Surrogate-model predictions

| compound | method | remark | work of separation [J/m²] |
|---|---|---|---|
| CrB4(101) with a Ni3S2(10-11) overlayer | estimated r2SCAN+rVV10 | - | 2.73 |
| FeSe2(010) with a WTe2(001) overlayer | estimated r2SCAN+rVV10 | this method failed a lab check: work of separation | 0.33 |
| MoO3(100) with a Sb(0001) overlayer | estimated r2SCAN+rVV10 | this method failed a lab check: work of separation | 0.37 |
| CdP2(010) with a trigonal SiO2(10-10) overlayer | estimated r2SCAN+rVV10 | - | 1.51 |
| NaHoS2(10-14) with a Ti5Te4(110) overlayer | estimated r2SCAN+rVV10 | this method failed a lab check: work of separation | 0.49 |
| rhombohedral Ga2O3(0001) with an As(0001) overlayer | estimated r2SCAN+rVV10 | this method failed a lab check: work of separation | 0.44 |
| Ba2PbO4(110) with a Rh2P(110) overlayer | estimated r2SCAN+rVV10 | this method failed a lab check: work of separation | 1.52 |
| Fe3C(010) with a SrPd5(0001) overlayer | estimated r2SCAN+rVV10 | - | 4.36 |
| Cu2CdGeSe4(103) with an Au(111) overlayer | estimated r2SCAN+rVV10 | this method failed a lab check: work of separation | 0.98 |
| Fm-3m ZrB12(111) on R-3c Ga2O3(0001) | estimated r2SCAN+rVV10 | this method failed a lab check: work of separation | 1.92 |
| HfGeTe4(010) with an ilmenite-type CaSnO3(10-14) overlayer | estimated r2SCAN+rVV10 | - | 0.34 |
| NiGe(011) with a PdCoO2(01-12) overlayer | estimated r2SCAN+rVV10 | - | 1.71 |
| Pm-3m BaMoO3(100) on Im-3m Cs(100) | estimated r2SCAN+rVV10 | - | 0.47 |
| CaS(100) with a CaO2(001) overlayer | estimated r2SCAN+rVV10 | - | 0.5 |
| GaSe(0001) [P63/mmc] with an Au(111) overlayer | estimated r2SCAN+rVV10 | this method failed a lab check: work of separation | 0.49 |
| Fm-3m Co2FeAl(110) on I-43d Y2C3(110) | estimated r2SCAN+rVV10 | - | 2.51 |
| I4/mmm WSi2(110) on Pna21 ZnGeN2(010) | estimated r2SCAN+rVV10 | this method failed a lab check: work of separation | 2.37 |
| Pm-3m SrHg(100) on I41/amd TiO2(101) | estimated r2SCAN+rVV10 | this method failed a lab check: work of separation | 1.94 |
| Cu2ZnSiTe4(001) with an YAg(110) overlayer | estimated r2SCAN+rVV10 | this method failed a lab check: work of separation | 1.5 |
| Na3OCl(100) with a TbMg(100) overlayer | estimated r2SCAN+rVV10 | this method failed a lab check: work of separation | 2.04 |
| P-3m1 Ta2C(0001) on Pna21 ZnSiN2(010) | estimated r2SCAN+rVV10 | this method failed a lab check: work of separation | 3.41 |
| NdSF(001) with a Ge(110) overlayer | estimated r2SCAN+rVV10 | - | 0.74 |
| VB2(10-12) with a TaRu(101) overlayer | estimated r2SCAN+rVV10 | - | 4.48 |
| Pm-3m YZn(100) on P21/c TaON(100) | estimated r2SCAN+rVV10 | this method failed a lab check: work of separation | 3.19 |